RhTe2 on 3C-SiC(110)
functional: ML-r2SCAN with HSE06 band edges
remark: this method failed a lab check
barrier height ΦBn: 0.48 eV

Ti₅Te₄/β-Ga₂O₃(100)
functional: ML-r2SCAN meta-GGA
interfacial energy γ: -2.58 J/m^2

(105) Th₂SiC₂ surface (I4/mmm, No. 139)
functional: ML-RPBE
DFT-RPBE adsorption energy E_ads of O: -2.40 eV

amorphous Te68Si32 oxide
functional: ML-r2SCAN meta-GGA
remark: a learned potential made the glass
static dielectric constant: 14.3

Ca₂GeO₄(100)/GdScO₃(001) interface
functional: ML-r2SCAN+rVV10 with HSE06 band edges
remark: 4f levels left out
valence band offset ΔEv (positive if lower in the substrate): -1.16 eV

amorphous Si₀.₀₉As₀.₁₆Se₀.₇₅
functional: ML-HSE06 hybrid DFT
remark: a learned potential made the glass
predicted electronic band gap ignoring tail states: 2.33 eV

amorphous Ge15Se52S33
functional: ML-r2SCAN+rVV10
remark: a learned potential made the glass
mass density ρm: 3.49 g cm⁻³

Ti₃Sn₈PdO₂₄ (Pm, No. 6)
functional: ML-DD-RSH-CAM with spin-orbit coupling
predicted energy band gap: 3.96 eV

Ti5NbSn3Te3 (C2/m)
functional: ML-r2SCAN meta-GGA
compression modulus: 87 GPa

amorphous silicon aluminum zirconium oxynitride (Al/(Si+Al+Zr) = 0.39, Zr/(Si+Al+Zr) = 0.11, N/(N+O) = 0.38)
functional: ML-r2SCAN+rVV10
remark: a learned potential made the glass
mass density ρm: 3.24 g cm⁻³

Fm-3m Al(111) on R-3m KSmS2(0001)
functional: ML-r2SCAN+rVV10 with HSE06 band edges
remark: this method failed a lab check; 4f levels left out
barrier height ΦBn: 2.84 eV

(101̄1) Nb₆NiAl₂ surface (P6̄2m, No. 189)
functional: ML-r2SCAN meta-GGA
surface energy per unit area: 2.44 J/m^2

bilayer CuTe₂Br
functional: ML-r2SCAN+rVV10
remark: this method failed a lab check
work of separation W_sep: 0.314 J/m^2

monolayer WSi2N4 on HfSiS
functional: ML-r2SCAN+rVV10 with HSE06 band edges
remark: this method failed a lab check
barrier height ΦBn: 1.84 eV

amorphous Zr72Co10Hf18
functional: ML-r2SCAN meta-GGA
remark: a learned potential made the glass
mass density ρm: 7.99 g cm⁻³

TeGeAsP (R3m, No. 160)
functional: ML-r2SCAN meta-GGA
intraband plasma frequency: 1.67 eV

C₁₇H₁₈N₂O₃ (P1̄, No. 2), migration of the H vacancy, ion charge: 2, path: the easiest
functional: ML-r2SCAN on a learned potential's paths
activation barrier for hopping: 0.71 eV

Sn5SeS4 (Ama2), interstitial H, in the growth that favours it most
functional: ML-r2SCAN with HSE06 band edges
remark: further charges may be stable
formation energy (EF = Eg/2): 1.36 eV

AlP/In₀.₁₂₅Al₀.₈₇₅P₀.₆₈₇₅Sb₀.₃₁₂₅ heterostructure grown on AlAs₀.₆₈₇₅P₀.₃₁₂₅(001)
functional: ML-HSE06 with spin–orbit coupling
remark: this method failed a lab check
conduction band offset ΔEc (positive if lower in the first layer): 0.26 eV

ZnPt3O4 (Cmmm), (131) surface
functional: ML-r2SCAN meta-GGA
surface energy per unit area: 1.23 J/m^2

SrTa2O6 (P21/c), neutral Sr vacancy, Sr-rich
functional: ML-r2SCAN meta-GGA
defect formation enthalpy ΔHf: 11.09 eV

HgCo₂O₄ (Fd3̄m, No. 227)
functional: ML-r2SCANh
static dielectric constant: 12.2

CaDy2Zn8Pt5Rh (R-3m)
functional: ML-r2SCAN meta-GGA
electrical resistivity at 300 K: 25.9 micro-ohm cm

(001) Y₂SiO₅ surface (I4₁/amd, No. 141)
functional: ML-r2SCAN meta-GGA
IP: 5.68 eV